| Formula | Symmetry | Method | Young's modulus E [GPa] |
|---|---|---|---|
| RbNi3In4 | R-3m | ML-r2SCAN+rVV10 | 58 |
| Ir-Rh-Ga compound IrRh$_{6}$Ga$_{5}$ | Cmmm | ML-r2SCAN | 223 |
| Ca-La-Cu-Mg compound Ca$_{2}$LaCu$_{2}$Mg$_{7}$ | P$\bar{4}$m2 | ML-r2SCAN | 47 |
| silver iridium fluoride Ag$_{7}$IrF$_{12}$ | P$\bar{1}$ | ML-r2SCAN | 23 |
| PbCr2TeO8 | Cmmm | ML-r2SCAN+U | 251 |
| iridium ruthenium oxide IrRu$_{7}$O$_{16}$ | Immm | ML-r2SCAN | 293 |
| Ba$_{2}$LaSbO$_{6}$ | C2/m | ML-r2SCAN | 119 |
| Ca2ZrRh2 | Immm | ML-r2SCAN | 73 |
| Fe-Co-Ni-Mo compound Fe$_{2}$CoNi$_{10}$Mo$_{4}$ | P4mm | ML-r2SCAN | 272 |
| Ba$_{6}$P$_{3}$N | R$\bar{3}$ | ML-r2SCAN+rVV10 | 23 |
| Hf3Os2C3 | I4/mmm | ML-r2SCAN | 414 |
| Zr$_{9}$NbSb$_{3}$Se$_{6}$ | P1 | ML-r2SCAN+rVV10 | 135 |